These calculated values have been blurred a little, so none is exact.

Q: What is the approximate r2SCAN (Ansatz, on VASP's structure) impurity segregation energy from the bulk for arsenic replacing silicon at site 3 (surrounded by 1 Y and 4 Si) in atomic plane 1 of sample 3 of an amorphous Y0.33Si0.67 contact on silicon? A: -0.68 eV.
Note that the approximate HSE06 + spin-orbit coupling impurity segregation energy from the bulk for an amorphous Ti0.50Si0.50 contact on Si (sample 1) with In at void site 1 of the film, next to 2 Ti and 8 Si atoms is -1.3 eV.
Within approximate r2SCAN (VASP, relaxed), the impurity segregation energy from the bulk for Sb in a void of the film (site 2, with 3 Ti and 6 Si as neighbours) at a contact of amorphous Ti0.50Si0.50 on Si, wide sample 7 comes to about -0.45 eV.
Our approximate r2SCAN (VASP, relaxed, k points: 4) estimate of the impurity segregation energy from the bulk for As for Si in plane 4 (site 1, with 4 Si as neighbours) at a contact of amorphous Ti0.50Si0.50 on Si, sample 14 is about -0.59 eV.
Within the approximate HSE06 + spin-orbit coupling approximation, the impurity segregation energy from the bulk for Sn for Si in plane 5 (site 1, with 3 Ge and 1 Si as neighbours) at a contact of amorphous Ti0.50(Si,Ge)0.50 on Si0.5Ge0.5, sample 13 takes the value 0.23 eV.
Density functional theory with approximate r2SCAN (Ansatz, on VASP's structure, k points: 4, spin orbit: False) puts the impurity segregation energy from the bulk for Sb for Si in plane 1 (site 1, with 4 Si as neighbours) at a contact of amorphous Ni0.50Si0.50 on Si, sample 3 at -1.1 eV.
The approximate HSE06 + spin-orbit coupling impurity segregation energy from the bulk for Al for Ge in the film (site 15, with 6 Ti, 1 Ge and 1 Si as neighbours) at a contact of amorphous Ti0.50(Si,Ge)0.50 on Si0.5Ge0.5, wide sample 3 is -0.27 eV.
The approximate HSE06 + spin-orbit coupling functional places the impurity segregation energy from the bulk for interstitial Ga in the amorphous film of an a-Ti0.50Si0.50/Si contact (site 1, 2 Ti and 6 Si neighbors, wide sample 3) at about -0.89 eV.
The approximate r2SCAN (Ansatz, on VASP's structure) prediction for the impurity segregation energy from the bulk of B_Si in the film at the a-Ti0.50(Si,Ge)0.50/Si0.5Ge0.5 interface (sample 4, site 4, neighbors: 3 Ti, 2 Ge, 2 Si) is about -0.54 eV.
